Estimates from a network trained on simulations for known or invented materials (not calculations).

Bi₆Fe₂Ti₃O₁₈ in Cm was studied in ML-r²SCAN+U, where its highest phonon frequency equals 827 cm-1.